triclinic CeHf7O16 (P-1) was studied in ML-DFT (r2SCAN), where its effective hole mass equals 3.00 m0.
Within ML-r2SCAN+rVV10, rhombohedral CaCd2Cl6·12H2O (R-3) is found to have an effective hole mass of 10.6 m0.
Within ML-DFT (r2SCAN), Rb3Sr2PaO6 (C2/m) is found to have an effective hole mass of 4.2 m0.
tetragonal KTlCdF4 (I4mm) was studied in ML-DFT (r2SCAN), where its effective hole mass equals 2.05 m0.
triclinic Ti7VW3Au2O24 (P-1) was studied in ML-r2SCAN+U, where its effective hole mass equals 9.3 m0.
hexagonal Ca3ScN3 (P63/mmc) was studied in ML-DFT (r2SCAN), where its effective hole mass equals 1.54 m0.
Within ML-r2SCAN+rVV10, K5AgI4 (I4/mmm) is found to have an effective hole mass of 1.01 m0.
hexagonal NaEuO2 (P63/mmc) was studied in ML-DFT (r2SCAN), where its effective hole mass equals 3.5 m0.